Surrogate-model predictions

Within estimated r²SCAN+rVV10, P4/mmm BaNb4O6(001) on Fm-3m BaS(100) (remark: this method failed a lab check: work of separation) is found to have a work per unit area to separate the interface into two free surfaces of 0.7 J/m^2.
Within estimated r²SCAN+rVV10, LaH2 (111) on a Cu2GeSe3 (010) substrate (remark: this method failed a lab check: work of separation) is found to have a work per unit area to separate the interface into two free surfaces of 1.8 J/m^2.
Within estimated r²SCAN+rVV10, the interface between TiN (001) and N-terminated Ta2N (11−21) (remark: this method has passed no lab check, and failed one on pairs that react) is found to have a reversible work per unit area to separate the interface into two free surfaces of 1.7 J/m^2.
CuPd(110) on N-ended TaN(0001) (tungsten carbide structure) was studied in estimated r²SCAN+rVV10 (remark: this method has passed no lab check, and failed one on pairs that react), where its reversible work per unit area to separate the interface into two free surfaces equals 2.6 J/m^2.
Within estimated r²SCAN+rVV10, Hf2Si (211) on a NiB (010) substrate is found to have a work per unit area to separate the interface into two free surfaces of 3.8 J/m^2.
Within estimated r²SCAN+rVV10, cubic TaN (100) on a HfTe3 (001) substrate is found to have a work per unit area to separate the interface into two free surfaces of 1.2 J/m^2.
NiAl (111) on a CaMg2Bi2 (0001) substrate was studied in estimated r²SCAN+rVV10 (remark: this method failed a lab check: work of separation), where its work per unit area to separate the interface into two free surfaces equals 2.1 J/m^2.
Within estimated r²SCAN+rVV10, Ta4N5 (100) on a BaZrO3 (100) substrate (remark: this method failed a lab check: work of separation) is found to have a work per unit area to separate the interface into two free surfaces of 1.6 J/m^2.